Surrogate-model predictions

According to ML-r2SCAN, Br_i(-1) in LiTaO3 (rhombohedral) has a kinetic barrier to long-range diffusion of 1.03 eV.

According to ML-predicted r2SCAN, the interstitial Si atom [0] in GaP (zinc-blende) has a long-range migration barrier of 0.76 eV.

According to estimated HSE06, vacancy-assisted Be on Zr sites (with V_Zr) with charge -6 in ZrO2 (monoclinic) has a long-range migration barrier of 1.88 eV.

According to estimated r2SCAN, S in interstitial configuration, q = +2 in Si2N2O (space group Cmc21) (orthorhombic) has a migration energy of 0.98 eV.

According to estimated r2SCAN, the +3 state of La_i in GeO2 (rutile) has a migration barrier of 1.49 eV.

At the estimated HSE06 level, Fe_int, q = +2 in ZnO (space group P63mc) (wurtzite) shows an activation energy for migration of 0.9 eV.

According to estimated r2SCAN, vacancy-mediated Hf_N (V_N partner) in WC-type TaN has a kinetic barrier to long-range diffusion of 4.83 eV.

At the ML-predicted r2SCAN level, N migration by the vacancy mechanism in CdTe (space group F-43m) (zinc-blende, on Te's site, paired with a vacancy of Te, charge +1) shows a migration energy of 1.51 eV.